## β-Al1.25In0.5Ga0.25O3/β-AlIn0.5Ga0.5O3 on β-Al0.5In0.25Ga1.25O3(010)
an ML model of a dielectric-dependent hybrid with spin–orbit coupling results
remark: this method failed a lab check
CBM of the second layer relative to the first layer: -0.4 eV

## C5H12AlP (P2_1/c, monoclinic)
ML-HSE06 results
estimated bandgap: 5.7 eV